Rough figures, taken from calculations and perturbed at random

When the C–Mg complex (C<sub>O</sub>–Mg<sub>Ga</sub>) in monoclinic Ga<sub>2</sub>O<sub>3</sub> is calculated with approximate HSE (remark: C_O–Mg_Ga(+5) has rearranged away from the named sites; C_O–Mg_Ga(+5) may not be converged; the host may rearrange around C_O–Mg_Ga(+5); C_O(+5) may not be converged), the binding energy of the complex (positive if bound) for C<sub>O</sub><sup>5+</sup> + Mg<sub>Ga</sub><sup>0</sup> -> (C<sub>O</sub>–Mg<sub>Ga</sub>)<sup>5+</sup> is 3.44 eV.
We ran approximate HSE on the Sn–vacancy complex (Sn<sub>In</sub>–V<sub>In</sub>) in c-In<sub>2</sub>O<sub>3</sub> and found that its binding energy of the complex (positive if bound) for Sn<sub>In</sub><sup>+</sup> + V<sub>In</sub><sup>3-</sup> -> (Sn<sub>In</sub>–V<sub>In</sub>)<sup>2-</sup> is 1.52 eV.
When the S–vacancy complex (S<sub>O</sub>–V<sub>O</sub>) in monoclinic HfO<sub>2</sub> is calculated with approximate HSE (remark: a level of S_O–v_O may be missing), the binding energy of the complex (positive if bound) for S<sub>O</sub><sup>0</sup> + V<sub>O</sub><sup>2+</sup> -> (S<sub>O</sub>–V<sub>O</sub>)<sup>2+</sup> is 1.78 eV.
We ran approximate HSE on the Al–Mg complex (Al<sub>Ga</sub>–Mg<sub>Ga</sub>) in wurtzite GaN [No. 186] and found that its binding energy of the complex (positive if bound) for p-type limit, E<sub>F</sub> = E<sub>v</sub> is -0.14 eV.
We ran approximate HSE on As on Si's site next to Cl on C's site in 4H-SiC [P63mc] and found that its ε(2+/+) − E<sub>v</sub> is 2.05 eV.
When the Ga–Mg complex (Ga<sub>Hf</sub>–Mg<sub>Hf</sub>) in ordered Hf<sub>0.5</sub>Zr<sub>0.5</sub>O<sub>2</sub> [No. 7] (ordered alloy) is calculated with approximate HSE (remark: the host may rearrange around Ga_Hf–Mg_Hf(0); the host may rearrange around Ga_Hf–Mg_Hf(-1)), the E<sub>c</sub> − ε(0/-) is 4.15 eV.
We ran approximate HSE on C on Al's site next to Mg on Al's site in α-Al2O3 [R-3c] and found that its binding energy of the complex (positive if bound) for C<sub>Al</sub><sup>+</sup> + Mg<sub>Al</sub><sup>0</sup> -> (C<sub>Al</sub>–Mg<sub>Al</sub>)<sup>+</sup> is 1.28 eV.
We ran approximate HSE on Ti on Mg's site next to a vacancy of O in MgO [Fm-3m] and found that its ε(+/0) − E<sub>v</sub> is 4.64 eV.